Task: estimate the ML-DFT-HSE06 result for the (10-11) surface of BaZrCl6 (R-3) (from the bulk band edges).
Answer: VBM depth below vacuum 8.6 eV

Task: estimate the ML-r2SCAN+rVV10 result for the (001) surface of K2HgSb(SH)S3 (P-1) (from the bulk band edges).
Answer: VBM depth below vacuum 5.1 eV